These calculated values have been blurred a little, so none is exact

Crystal	Space group	System	Method	Result
monoclinic HfO2	-	interstitial H beside an In atom occupying a Hf site	approximate HSE06	thermodynamic charge transition level (+1/0) from the valence band 0.53 eV
monoclinic ZrO2	P21/c	substitutional C on the O site paired with a single Hf atom replacing Zr at nearest-neighbour distance	approximate HSE06	energy of the +3/+1 transition above the valence band top 2.95 eV